Surrogate-model predictions

Q: What does ML-r2SCAN+rVV10 give for P63mc AlN(10-10) on P-3m1 Nd2O2Se(01-11)?
A: The work of separation is 1.39 J/m².

Task: estimate the ML-r2SCAN+rVV10 result for P63/mmc MnAs(10-10) on Pnma GeSe(001) (remark: this method failed a lab check: work of separation).
Answer: work of separation 0.93 J/m²